Machine-learning estimates, not calculations

Task: estimate the surrogate r2SCAN+rVV10 result for Sn$_2$S$_3$(001) with a Li$_3$As(0001) overlayer.
Answer: work of separation W$_{sep}$ 0.6 J/m^2

Task: estimate the surrogate r2SCAN+rVV10 result for an orthorhombic FeAl3Si2 (110)/rhombohedral RbLaS2 (10-14) stack (remark: this method failed a lab check: work of separation).
Answer: work of separation W$_{sep}$ 0.8 J/m^2

Task: estimate the surrogate r2SCAN+rVV10 result for R-3m B6As(10-11) on Cmcm AgCuS(100).
Answer: work of separation W$_{sep}$ 1.8 J/m^2

Task: estimate the surrogate r2SCAN+rVV10 result for InP(110) with a LuRh$_2$(110) overlayer (remark: this method failed a lab check: work of separation).
Answer: work of separation W$_{sep}$ 2.9 J/m^2

Task: estimate the surrogate r2SCAN+rVV10 result for Cr$_3$C(001) with a Li(110) overlayer.
Answer: work of separation W$_{sep}$ 2.3 J/m^2

Q: What does surrogate r2SCAN+rVV10 give for OsAl$_2$(101) with a Ni$_3$N(10$\bar{1}$1) overlayer (remark: this method failed a lab check: work of separation)?
A: The work of separation W$_{sep}$ is 4.8 J/m^2.

Task: estimate the surrogate r2SCAN+rVV10 result for P21/m PbTi3O7(001) on P4mm PbTiO3(100).
Answer: work of separation W$_{sep}$ 1.4 J/m^2

Task: estimate the surrogate r2SCAN+rVV10 result for Ba$_3$V$_2$O$_8$(0001) with a NiPS$_3$(001) overlayer.
Answer: work of separation W$_{sep}$ 0.4 J/m^2

Task: estimate the surrogate r2SCAN+rVV10 result for Ru(10$\bar{1}$1) with a LiPd(10$\bar{1}$0) overlayer.
Answer: work of separation W$_{sep}$ 3.8 J/m^2

Task: estimate the surrogate r2SCAN+rVV10 result for F-43m NiMnSb(110) on Pm-3m BaSnO3(110) (remark: this method failed a lab check: work of separation).
Answer: work of separation W$_{sep}$ 2.3 J/m^2

Task: estimate the surrogate r2SCAN+rVV10 result for Pnma HfSi(001) on Pnma Cr3C2(001).
Answer: work of separation W$_{sep}$ 3.8 J/m^2

Task: estimate the surrogate r2SCAN+rVV10 result for Pa(101) with a ZrNi$_3$(10$\bar{1}$1) overlayer.
Answer: work of separation W$_{sep}$ 5.3 J/m^2

Q: What does surrogate r2SCAN+rVV10 give for Ge(100) with a NbIr(101) overlayer (remark: this method failed a lab check: work of separation)?
A: The work of separation W$_{sep}$ is 2.6 J/m^2.

Task: estimate the surrogate r2SCAN+rVV10 result for AlGaN$_2$(010) [wurtzite (10-10)] with a KAuO$_2$(001) overlayer.
Answer: work of separation W$_{sep}$ 0.4 J/m^2

Q: What does surrogate r2SCAN+rVV10 give for Zr$_3$GeO$_8$(101) with a MgTe$_2$O$_5$(110) overlayer?
A: The work of separation W$_{sep}$ is 1 J/m^2.

Q: What does surrogate r2SCAN+rVV10 give for Ti$_2$O(01$\bar{1}$1) with an YbIn(111) overlayer?
A: The work of separation W$_{sep}$ is 2.2 J/m^2.

Task: estimate the surrogate r2SCAN+rVV10 result for Nb(110) on LaB6(111) (calcium hexaboride structure) (remark: this method has passed no lab check, and failed one on pairs that react).
Answer: work of separation W$_{sep}$ 3.4 J/m^2

Q: What does surrogate r2SCAN+rVV10 give for Im-3m Ta(100) on P21/c TaON(100) (remark: this method failed a lab check: work of separation)?
A: The work of separation W$_{sep}$ is 3 J/m^2.

Task: estimate the surrogate r2SCAN+rVV10 result for MgTiO$_3$(0001) with a Ti$_5$Te$_4$(110) overlayer (remark: this method failed a lab check: work of separation).
Answer: work of separation W$_{sep}$ 0.6 J/m^2

Task: estimate the surrogate r2SCAN+rVV10 result for ThCu$_2$P$_2$(0001) with an Ag$_2$O(100) overlayer.
Answer: work of separation W$_{sep}$ 1.4 J/m^2

Task: estimate the surrogate r2SCAN+rVV10 result for Ru(0001) with a K(111) overlayer.
Answer: work of separation W$_{sep}$ 1.3 J/m^2

Q: What does surrogate r2SCAN+rVV10 give for LaMg(110) with a MnPd(110) overlayer?
A: The work of separation W$_{sep}$ is 2.6 J/m^2.

Q: What does surrogate r2SCAN+rVV10 give for I-42d AgAlTe2(110) on R-3m KPrO2(10-14)?
A: The work of separation W$_{sep}$ is 0.6 J/m^2.

Task: estimate the surrogate r2SCAN+rVV10 result for P4/mmm CuAu(101) on Pmmn Cu3Al(100).
Answer: work of separation W$_{sep}$ 3 J/m^2